Values estimated by a neural network for materials that may not exist (not calculations).

ML-r2SCAN+rVV10 gives Pd5AsS2 (I4/mmm) a longitudinal speed of sound of 3.40 km/s. ML-r2SCAN+U gives SrMn3O6 (P21) a longitudinal speed of sound of 6.32 km/s. ML-r2SCAN gives ordered Sb2Se0.5S2.5 (C2/m) a longitudinal speed of sound of 3.25 km/s. ML-r2SCAN predicts that Ca5Mg4Ni (P4/mmm) has a longitudinal speed of sound of 4.84 km/s. ML-r2SCAN predicts that Ba3Mg2Ti3Ir3Pd (Amm2) has a longitudinal speed of sound of 3.42 km/s. ML-r2SCAN predicts that La6Y5Ag5 (Cmmm) has a longitudinal speed of sound of 3.25 km/s. ML-r2SCAN predicts that MnFe3Pd (P21/m) has a longitudinal speed of sound of 5.01 km/s. ML-r2SCAN gives ordered Zr0.5Ti2.5Sb (P-4m2) a longitudinal speed of sound of 5.46 km/s. ML-r2SCAN predicts that YZrMnSnRu7 (Pmmn) has a longitudinal speed of sound of 5.38 km/s. ML-r2SCAN+rVV10 gives MgO2Bi (Pmmn) a longitudinal speed of sound of 4.30 km/s. ML-r2SCAN predicts that Sc4Ga4CoNi3 (Cm) has a longitudinal speed of sound of 5.44 km/s. ML-r2SCAN predicts that Ba5TaCr2S17 (P321) has a longitudinal speed of sound of 3.90 km/s.